Y4AuRh2 (I4/mmm, No. 139) by ML-DFT (r2SCAN) → smallest principal value of unscreened ħω_p 3.84 eV
ordered BaSn0.5Ge1.5Rh2 (P63/m, No. 176) by ML-DFT (r2SCAN) → smallest principal value of unscreened ħω_p 1.89 eV